c-BN(110) with a Ca overlayer by ML-r²SCAN -> interfacial energy γ 2.40 J/m2
6H-SiC(000-1) with an YZn3 overlayer by ML-r²SCAN -> interfacial energy γ 1.58 J/m2
TiC on ZnTe(001) by ML-r²SCAN -> interfacial energy γ 0.77 J/m2
Ni2In on GaN(0001) by ML-r²SCAN -> interfacial energy γ 1.06 J/m2
O-terminated diamond(001) with a HfSi2 overlayer by ML-r²SCAN -> interfacial energy γ -4.25 J/m2
AlGaSb2(110) with a Eu overlayer by ML-r²SCAN -> interfacial energy γ -2.60 J/m2
Si(111) with a Hf5Ga3 overlayer by ML-r²SCAN -> interfacial energy γ 0.21 J/m2
InAs(001) with an YB12 overlayer by ML-r²SCAN -> interfacial energy γ 1.59 J/m2
CdSe(000-1) with a ZrOs overlayer by ML-r²SCAN -> interfacial energy γ 0.16 J/m2
Si(110) with a HfB2 overlayer by ML-r²SCAN -> interfacial energy γ 1.85 J/m2
YNi on Si(111) by ML-r²SCAN -> interfacial energy γ -1.03 J/m2
Ge(001) with a VB2 overlayer by ML-r²SCAN -> interfacial energy γ 1.86 J/m2
GaSb(110) with a ZrCu5 overlayer by ML-r²SCAN -> interfacial energy γ 0.53 J/m2
β-Ga2O3(-201) with a La overlayer by ML-r²SCAN -> interfacial energy γ -6.52 J/m2
Ag3Sb on Si(001), with segregated Ti by ML-r²SCAN -> interfacial energy γ 0.60 J/m2
Ta2Si on N-terminated diamond(001) by ML-r²SCAN -> interfacial energy γ 2.96 J/m2
Ge(111) with a FeCo2Si overlayer by ML-r²SCAN -> interfacial energy γ 2.01 J/m2
GaAs(110) with a PdAs2 overlayer by ML-r²SCAN -> interfacial energy γ 0.99 J/m2
In2AsP(001) with a Mg overlayer by ML-r²SCAN -> interfacial energy γ -0.44 J/m2
Ge(110) with a HfNi2Si2 overlayer by ML-r²SCAN -> interfacial energy γ 1.21 J/m2
AlGaSb2(110) with an Er overlayer by ML-r²SCAN -> interfacial energy γ -2.05 J/m2
3C-SiC(110) with a HfH2 overlayer by ML-r²SCAN -> interfacial energy γ 2.19 J/m2
β-Ga2O3(001) with a Ta2Ni overlayer by ML-r²SCAN -> interfacial energy γ -0.70 J/m2
Ti2Cu3 on AlGaN2(0001) by ML-r²SCAN -> interfacial energy γ -0.37 J/m2